Machine-learning estimates, not calculations

surrogate r2SCAN+rVV10 run on orthorhombic Ca2Si(011) covered by face-centered cubic Th(110) (remark: this method failed a lab check: work of separation) finished: interface separation energy = 1.3 J m-2
surrogate r2SCAN+rVV10 run on hexagonal Ta3AlC2(0001) covered by fcc Cu(111) finished: interface separation energy = 4.3 J m-2
surrogate r2SCAN+rVV10 run on R-3 Pd20Te7(01-12) on Fm-3m ScSe(100) finished: interface separation energy = 1.9 J m-2
surrogate r2SCAN+rVV10 run on trigonal BaZnO2(10-10) covered by hexagonal ZnO(0001)B finished: interface separation energy = 2.2 J m-2
surrogate r2SCAN+rVV10 run on P63/mmc Pt2Si3(0001) on Cmcm BaPd(111) finished: interface separation energy = 2 J m-2
surrogate r2SCAN+rVV10 run on tetragonal Rb2HgO2(001) covered by monoclinic Ni3Sn4(001) (remark: this method failed a lab check: work of separation) finished: interface separation energy = 0.3 J m-2
surrogate r2SCAN+rVV10 run on face-centered cubic Pd(111) covered by CsCl-type TbMg(100) finished: interface separation energy = 4.2 J m-2
surrogate r2SCAN+rVV10 run on cubic AlAs(110) covered by trigonal Zr5Te6(11-20) (remark: this method failed a lab check: work of separation) finished: interface separation energy = 1 J m-2